Estimated by a model fitted to DFT

[estimated HSE06] baddeleyite-type hafnia, copper–nickel complex (Cu_{i}–Ni_{i}): binding energy (positive if they attract) (Cu_i(-1) + Ni_i(0) → Cu_i–Ni_i(-1)) = 0.7 eV
[surrogate HSE06] zinc-blende ZnS, scandium–tellurium complex (Sc_{Zn}–Te_{S}): binding energy (positive if they attract) (Sc_Zn(-1) + Te_S(0) → Sc_Zn–Te_S(-1)) = 0.36 eV
[ML-HSE06] β-Ga2O3 [C2/m], interstitial F next to interstitial O: binding energy (positive if they attract) (F_i(+1) + O_i(+1) → F_i–O_i(+2)) = 0.26 eV
[ML-HSE06] tetragonal SrTiO3 [I4/mcm], Al on Sr's site next to C on Sr's site: binding energy (positive if they attract) (between neutral defects) = 0.5 eV
[ML-HSE06] wurtzite gallium(III) nitride [P63mc], hafnium–vacancy complex (Hf_{Ga}–V_{Ga}): binding energy (positive if they attract) (Fermi level at the valence band's top) = -0.31 eV
[surrogate HSE06] diamond cubic Si [Fd-3m], Ag on Si's site next to Ag on Si's site: binding energy (positive if they attract) (Ag_Si(0) + Ag_Si(+1) → Ag_Si–Ag_Si(+1)) = 1.63 eV
[estimated HSE06] θ-aluminum oxide [C2/m], arsenic–copper complex (As_{Al}–Cu_{i}): binding energy (positive if they attract) (As_Al(-2) + Cu_i(+1) → As_Al–Cu_i(-1)) = 2.23 eV
[ML-predicted HSE06] c-boron nitride, oxygen–lithium complex (O_{N}–Li_{i}): binding energy (positive if they attract) (Fermi level at the conduction band's bottom) = 2.05 eV
[estimated HSE06] 4H-silicon carbide, indium–sulfur complex (In_{Si}–S_{C}): binding energy (positive if they attract) (In_Si(-1) + S_C(+2) → In_Si–S_C(+1)) = 1.25 eV
[ML-predicted HSE06] IGZO (InGaZnO4) [P2/m], cadmium–zirconium complex (Cd_{Zn}–Zr_{In}), ordered alloy structure: binding energy (positive if they attract) (Cd_Zn(0) + Zr_In(+1) → Cd_Zn–Zr_In(+1)) = 0.11 eV
[ML-estimated HSE06] HZO (HfZrO4) [Pc], cadmium–fluorine complex (Cd_{Zr}–F_{i}), ordered alloy structure: binding energy (positive if they attract) (Cd_Zr(-2) + F_i(-1) → Cd_Zr–F_i(-3)) = 0.1 eV
[ML-HSE06] wurtzite zinc(II) oxide, lithium at an interstitial site paired with vanadium at an interstitial site: binding energy (positive if they attract) (Li_i(+1) + vanadium_i(+3) → Li_i–vanadium_i(+4)) = -1.19 eV